Ta2Ge2C (P-3m1) by ML-DFT-r2SCAN → bulk modulus 162 GPa
ScMgHf<sub>2</sub> (P4mm) by ML-DFT-r2SCAN → bulk modulus 70 GPa
AlB<sub>2</sub>H<sub>32</sub>C<sub>23</sub>N<sub>6</sub> (P-1) by ML-r2SCAN+rVV10 → bulk modulus 12.7 GPa
K<sub>2</sub>Sn<sub>2</sub>S<sub>5</sub> (C2/c) by ML-r2SCAN+rVV10 → bulk modulus 29.4 GPa
Fe<sub>8</sub>CoP (P6<sub>3</sub>/mmc) by ML-DFT-r2SCAN → bulk modulus 167 GPa
Co<sub>2</sub>MnSe<sub>6</sub> (C2/m) by ML-r2SCAN+rVV10 → bulk modulus 45.7 GPa
CoIn2 (Fddd) by ML-r2SCAN+rVV10 → bulk modulus 86 GPa
TaSnSbO<sub>6</sub> (P4<sub>2</sub>nm) by ML-r2SCAN+U → bulk modulus 180 GPa